Pt2 Si1 Sr1 Zn1 (I-4m2, no. 119) by ML-DFT-r2SCAN => imaginary dielectric function ε2 (interband only) at 2 eV 12.7